Surrogate-model predictions

[ML-estimated r²SCAN+rVV10] P6₃/mcm Ti₅Si₃ (0001)/Fm3̄m PbSe (111) (remark: this method failed a lab check: work of separation): ideal work of separation = 2.3 J/m^2
[ML-estimated r²SCAN+rVV10] Sr(111) on Si-ended Mo5Si3(110) (W5Si3 structure) (remark: this method has passed no lab check, and failed one on pairs that react): ideal work of separation = 1.8 J/m^2
[ML-estimated r²SCAN+rVV10] Fm3̄m Ca (110)/F4̄3m ZnSe (110) (remark: this method failed a lab check: work of separation): ideal work of separation = 1.7 J/m^2
[ML-estimated r²SCAN+rVV10] P4/nmm LiOH (001)/Fddd Ag₂SeO₄ (011): ideal work of separation = 0.4 J/m^2
[ML-estimated r²SCAN+rVV10] Hf (0001) coating on V₂C (111) (remark: this method has passed no lab check, and failed one on pairs that react): ideal work of separation = 4.2 J/m^2
[ML-estimated r²SCAN+rVV10] I4/mmm NbPd₃ (112)/Fm3̄m CoSi₂ (111): ideal work of separation = 3.6 J/m^2
[ML-estimated r²SCAN+rVV10] P6̄2m NaO (101̄0)/I4̄2d CdSnAs₂ (101): ideal work of separation = 0.7 J/m^2
[ML-estimated r²SCAN+rVV10] Fm3̄m NbN (100)/Cmcm ZrSi₂ (010): ideal work of separation = 2.5 J/m^2
[ML-estimated r²SCAN+rVV10] P2₁/c Pd₇Se₂ (101̄)/Pnma SrRuO₃ (010): ideal work of separation = 2 J/m^2
[ML-estimated r²SCAN+rVV10] Pmmn Cu₃Ge (001)/P6₃/mmc Na₃P (101̄0) (remark: this method failed a lab check: work of separation): ideal work of separation = 1 J/m^2
[ML-estimated r²SCAN+rVV10] Fm3̄m NbC (100)/P4/mmm MnPt (001): ideal work of separation = 3 J/m^2
[ML-estimated r²SCAN+rVV10] P6₃/mmc Hf (0001)/Cmcm LaRh (111): ideal work of separation = 3.2 J/m^2
[ML-estimated r²SCAN+rVV10] I4/mmm In (110)/P6/mmm ThNi₂ (101̄0): ideal work of separation = 3.2 J/m^2
[ML-estimated r²SCAN+rVV10] R3̄c NdAlO₃ (011̄2)/P2₁/m HfS₃ (001): ideal work of separation = 0.7 J/m^2
[ML-estimated r²SCAN+rVV10] Cmcm InPO4(011) on P-3m1 CaMg2As2(0001): ideal work of separation = 1.4 J/m^2
[ML-estimated r²SCAN+rVV10] P63/mmc Ti3SiC2(0001) on Imma BaPbO3(110) (remark: this method failed a lab check: work of separation): ideal work of separation = 4.8 J/m^2
[ML-estimated r²SCAN+rVV10] Pm3̄m SrZrO₃ (110)/P2₁/m ZrS₃ (001): ideal work of separation = 0.4 J/m^2
[ML-estimated r²SCAN+rVV10] P6₄22 TaSi₂ (101̄0)/P6₃/mmc CuS (0001): ideal work of separation = 2.5 J/m^2
[ML-estimated r²SCAN+rVV10] R3̄m RbLuO₂ (0001)/R3̄m GaGeTe (0001): ideal work of separation = 0.2 J/m^2
[ML-estimated r²SCAN+rVV10] C2/c NdNbO₄ (221̄)/P3̄m1 Pr₂O₃ (0001): ideal work of separation = 1.8 J/m^2
[ML-estimated r²SCAN+rVV10] Pm3̄m Mg₃NF₃ (100)/Pnma BaCu₂Se₂ (100): ideal work of separation = 1.2 J/m^2
[ML-estimated r²SCAN+rVV10] Fm3̄m SrF₂ (110)/I4̄2m Cu₂ZnSiTe₄ (110): ideal work of separation = 0.5 J/m^2
[ML-estimated r²SCAN+rVV10] Pnma ZrPtGe(100) on Pm-3m YMg(100): ideal work of separation = 3.5 J/m^2
[ML-estimated r²SCAN+rVV10] Cmc2₁ WP₂ (010)/Pmn2₁ Te₂SO₇ (010) (remark: this method failed a lab check: work of separation): ideal work of separation = 0.2 J/m^2